* MgZn2Hg2Se4S (Cm), point defect Zn_Mg, in the growth limit that most favours this defect: ML-r²SCAN+rVV10 with HSE06 band edges (remark: further charges may be stable) defect formation energy of the +1 charge state for E_F at the valence band edge 0.21 eV
* AgCd2InS4 (I-42m), Mg on Cd's site, in the growth that favours it most: ML-r²SCAN+rVV10 with HSE06 band edges (remark: further charges may be stable) defect formation energy of the +1 charge state for E_F at the valence band edge 0.53 eV
* CdZnS2 (Pna21), point defect Al_Zn, in the growth limit that most favours this defect: ML-r²SCAN with HSE06 band edges (remark: further charges may be stable) defect formation energy of the +1 charge state for E_F at the valence band edge -1.93 eV
* Ag2In2SnS6 (C2/m), Sn on Ag's site, in the growth that favours it most: ML-r²SCAN with HSE06 band edges (remark: further charges may be stable) defect formation energy of the +1 charge state for E_F at the valence band edge -0.49 eV
* Ge(SO3)2 (P21/c), point defect Se_Ge, in the growth limit that most favours this defect: ML-r²SCAN with HSE06 band edges (remark: further charges may be stable) defect formation energy of the +1 charge state for E_F at the valence band edge -0.25 eV
* BP (F-43m), point defect B_i, in the growth limit that most favours this defect: ML-r²SCAN with HSE06 band edges (remark: further charges may be stable) defect formation energy of the +1 charge state for E_F at the valence band edge 5.54 eV
* Ca2NF (Fd-3m), point defect Tm_Ca, in the growth limit that most favours this defect: ML-r²SCAN with HSE06 band edges (remark: further charges may be stable) defect formation energy of the +1 charge state for E_F at the valence band edge -1.68 eV
* Hf2N2Se (P63/mmc), point defect O_N, in the growth limit that most favours this defect: ML-r²SCAN with HSE06 band edges (remark: further charges may be stable) defect formation energy of the +1 charge state for E_F at the valence band edge -1.50 eV
* GaAlAs2 (I-42d), point defect H_i, in the growth limit that most favours this defect: ML-r²SCAN with HSE06 band edges (remark: further charges may be stable) defect formation energy of the +1 charge state for E_F at the valence band edge 1.26 eV
* Sb2S3 (C2/m), Cl on S's site, in the growth that favours it most: ML-r²SCAN+rVV10 with HSE06 band edges (remark: further charges may be stable) defect formation energy of the +1 charge state for E_F at the valence band edge -0.71 eV
* Ca3Ga2Si3O12 (Ia-3d), point defect Ga_Ca, in the growth limit that most favours this defect: ML-r²SCAN with HSE06 band edges (remark: further charges may be stable) defect formation energy of the +1 charge state for E_F at the valence band edge -2.27 eV
* HgAs2S4 (C2), Se on As's site, in the growth that favours it most: ML-r²SCAN with HSE06 band edges (remark: further charges may be stable) defect formation energy of the +1 charge state for E_F at the valence band edge -0.07 eV
* Cu2HgSiSe3S (Cm), point defect F_Se, in the growth limit that most favours this defect: ML-r²SCAN with HSE06 band edges (remark: further charges may be stable) defect formation energy of the +1 charge state for E_F at the valence band edge 0.48 eV
* Ra2CeAg5S6 (Pbcn), point defect Cl_S, in the growth limit that most favours this defect: ML-r²SCAN with HSE06 band edges (remark: further charges may be stable) defect formation energy of the +1 charge state for E_F at the valence band edge 0.16 eV
* Zn2TaN3 (C2/m), point defect O_N, in the growth limit that most favours this defect: ML-r²SCAN with HSE06 band edges (remark: further charges may be stable) defect formation energy of the +1 charge state for E_F at the valence band edge -1.27 eV
* Cu2SeS (P3m1), interstitial Se, in the growth that favours it most: ML-r²SCAN with HSE06 band edges (remark: further charges may be stable) defect formation energy of the +1 charge state for E_F at the valence band edge 1.45 eV